Estimates, from a fitted model

For each compound: ML-estimated Debye temperature [kelvins]; ML-estimated incompressibility [GPa]; ML-estimated fusion temperature [K]; ML-estimated thermal conductivity [W/(m K)]; ML-estimated atomic volume Ω [Å³]
SrAs$_2$, 240, 41.6, 1307, 1.23, 25.9
PrAs$_2$Ir$_2$, 270, 150, 1869, 10.2, 18.02
CuF, 230, 62, 867, 2.26, 13.38
In$_6$V$_6$Lu, 340, 114, 1493, 3.71, 18.20
Ti$_2$YSiC, 520, 126, 2114, 18.4, 16.14
Cu$_2$Sr$_2$Ge$_2$OF$_2$, 280, 74, 1219, 4.21, 16.32
FeLi$_2$GeO$_4$ [Pnma, orthorhombic], 500, 91, 1416, 3.68, 10.94
TaSe$_{1.6}$Te$_{0.4}$, 180, 48.4, 1540, 4.96, 22.8
Ga2BiSb, 220, 56, 748, 7.5, 29.8
PtBaSb$_2$, 210, 68, 1470, 10.1, 27.8
Al$_{10}$Fe$_2$Ho, 500, 112, 1398, 6.5, 15.67
Zr$_{23}$Dy$_6$, 250, 75, 1692, 14.2, 24.8
MnRhAl4Si2, 500, 136, 1365, 14.8, 14.39
Ag$_4$Tl$_2$KIN$_2$O$_2$ [P2$_1$/c, monoclinic], 150, 36.7, 818, 0.58, 20.5
MoEuS$_4$, 230, 45.1, 1323, 2.32, 22.7
CoP$_{0.8}$Bi$_{2.2}$, 170, 70, 815, 5.7, 22.8